Rough figures, taken from calculations and perturbed at random

formula, symmetry, case, theory, remark, result
beta-Ga2O3, C2/m, Li on Ga's site next to Ti on Ga's site, approximate HSE, -, binding energy (positive if they attract) (Li_Ga(-1) + Ti_Ga(+1) → Li_Ga–Ti_Ga(0)) 1.17 eV
cuprite Cu2O, -, Vac_{O}–Vac_{O} pair, approximate HSE, -, binding energy (positive if they attract) (Fermi level at mid-gap) -0.21 eV
alpha-SnO, P4/nmm, N on O's site next to a vacancy of Sn, approximate HSE, -, binding energy (positive if they attract) (Fermi level at mid-gap) -0.95 eV
periclase (MgO), -, Vac_{O}–F_{O} pair, approximate HSE, -, binding energy (positive if they attract) (F_O(+1) + v_O(+2) → F_O–v_O(+3)) -1 eV
4H-SiC, -, fluorine interstitial defect next to a vanadium atom occupying a silicon lattice site, approximate HSE, -, binding energy (positive if they attract) (vanadium_Si(0) + F_i(-1) → vanadium_Si–F_i(-1)) 0.63 eV
quartz (SiO2), "P3221, No. 154", N_{O}–As_{Si} pair, approximate HSE, -, binding energy (positive if they attract) (between neutral defects) 3.84 eV
monoclinic HfO2, "P21/c, No. 14", Ta_{Hf}–La_{Hf} pair, approximate HSE, -, binding energy (positive if they attract) (La_Hf(-1) + Ta_Hf(0) → La_Hf–Ta_Hf(-1)) 0.1 eV
Si2N2O, Cmc21, O on N's site next to a vacancy of N, approximate HSE, v_N can rearrange into a lower defect, binding energy (positive if they attract) (O_N(-1) + v_N(-1) → O_N–v_N(-2)) 0.7 eV
BN, F-43m, S on N's site next to a vacancy of B, approximate HSE, S_N–v_B(0) has rearranged away from the named sites, binding energy (positive if they attract) (S_N(+1) + v_B(-1) → S_N–v_B(0)) 3.83 eV
zinc-blende SiGe, -, "Vac_{Si}–P_{Ge} pair, ordered arrangement of the alloy atoms", approximate HSE, -, binding energy (positive if they attract) (P_Ge(+1) + v_Si(-1) → P_Ge–v_Si(0)) 1.34 eV
β-Si3N4, -, Ti_{Si}–P_{Si} pair, approximate HSE, -, binding energy (positive if they attract) (between neutral defects) 2.28 eV
alpha-Al2O3, R-3c, C on O's site next to Ga on Al's site, approximate HSE, -, binding energy (positive if they attract) (between neutral defects) 0.08 eV
zircon-type HfSiO4, -, Si_{Hf}–Al_{Si} pair, approximate HSE, Al_Si–Si_Hf can rearrange into a lower defect, binding energy (positive if they attract) (Al_Si(-1) + Si_Hf(-1) → Al_Si–Si_Hf(-2)) 0.06 eV
cubic GaAs, -, Li_{i}–In_{Ga} pair, approximate HSE, -, binding energy (positive if they attract) (In_Ga(0) + Li_i(+1) → In_Ga–Li_i(+1)) -0.38 eV
alpha-quartz GeO2, "P3121, No. 152", Si_{Ge}–P_{Ge} pair, approximate HSE, -, binding energy (positive if they attract) (P_Ge(+1) + Si_Ge(0) → P_Ge–Si_Ge(+1)) -0.27 eV
wurtzite GaN, "P63mc, No. 186", Vac_{N}–Al_{Ga} pair, approximate HSE, -, binding energy (positive if they attract) (between neutral defects) -0.32 eV
diamond cubic Si, -, Sb_{Si}–C_{Si} pair, approximate HSE, -, binding energy (positive if they attract) (C_Si(0) + Sb_Si(+1) + 2 e⁻ → C_Si–Sb_Si(-1)) 0.2 eV
cubic diamond (C), -, Vac_{C}–Vac_{C} pair, approximate HSE, -, binding energy (positive if they attract) (v_C(0) + v_C(0) → v_C–v_C(0)) 3.73 eV
2H-WS2, "P63/mmc, No. 194", C_{S}–C_{S} pair, approximate HSE, -, binding energy (positive if they attract) (C_S(-1) + C_S(0) → C_S–C_S(-1)) 0.46 eV
C-type Y2O3, -, Vac_{O}–Si_{Y} pair, approximate HSE, -, binding energy (positive if they attract) (Si_Y(-1) + v_O(0) → Si_Y–v_O(-1)) 0.96 eV
2H-AlN, -, S_{N}–C_{N} pair, approximate HSE, -, binding energy (positive if they attract) (C_N(+1) + S_N(+1) → C_N–S_N(+2)) 0.31 eV
2H-MoS2, "P63/mmc, No. 194", Se_{S}–Re_{Mo} pair, approximate HSE, the donor level of Re_Mo is probably too deep, binding energy (positive if they attract) (Fermi level at the valence band's top) -0.07 eV
HfZrO4, "Pc, No. 7", "Si_{Hf}–La_{Zr} pair, ordered arrangement of the alloy atoms", approximate HSE, -, binding energy (positive if they attract) (La_Zr(-1) + Si_Hf(+1) → La_Zr–Si_Hf(0)) 0.35 eV
InGaZnO4, "P2/m, No. 10", "F_{O}–Al_{Zn} pair, ordered arrangement of the alloy atoms", approximate HSE, -, binding energy (positive if they attract) (between neutral defects) -0.24 eV
zinc-blende ZnSe, F-43m, Cl on Se's site next to Cl on Se's site, approximate HSE, the host may rearrange around Cl_Se–Cl_Se(0), binding energy (positive if they attract) (Cl_Se(+1) + Cl_Se(+1) + 2 e⁻ → Cl_Se–Cl_Se(0)) 0.54 eV
diamond-cubic Ge, Fd-3m, vacancy of Ge next to interstitial O, approximate HSE, -, binding energy (positive if they attract) (v_Ge(-2) + O_i(0) → v_Ge–O_i(-2)) 0.75 eV
tetragonal SrTiO3, "I4/mcm, No. 140", La_{Sr}–Al_{Ti} pair, approximate HSE, "sensitive to the host's soft mode; the perfect host can distort, which the reference lacks", binding energy (positive if they attract) (Al_Ti(+1) + La_Sr(+1) → Al_Ti–La_Sr(+2)) -0.41 eV
zircon-type ZrSiO4, -, P_{Si}–Al_{Si} pair, approximate HSE, -, binding energy (positive if they attract) (Al_Si(0) + P_Si(+1) → Al_Si–P_Si(+1)) -0.06 eV
hexagonal La2O3, P-3m1, N on O's site next to Y on La's site, approximate HSE, a level of Y_La(-1) may be missing, binding energy (positive if they attract) (Fermi level at the conduction band's bottom) 0.07 eV
rutile SnO2, P42/mnm, vacancy of O next to a vacancy of Sn, approximate HSE, the host may rearrange around v_O–v_Sn(+1); v_O–v_Sn can rearrange into a lower defect; the host may rearrange around v_Sn(-1); v_Sn can rearrange into a lower defect, binding energy (positive if they attract) (v_O(+2) + v_Sn(-1) → v_O–v_Sn(+1)) 3.19 eV
cubic GaP, -, H_{i}–Zn_{Ga} pair, approximate HSE, -, binding energy (positive if they attract) (Fermi level at the conduction band's bottom) -0.14 eV
c-In2O3, -, Si_{In}–Mg_{In} pair, approximate HSE, the host may rearrange around Mg_In–Si_In(+2); the host may rearrange around Mg_In(+1), binding energy (positive if they attract) (Mg_In(+1) + Si_In(+1) → Mg_In–Si_In(+2)) 0.82 eV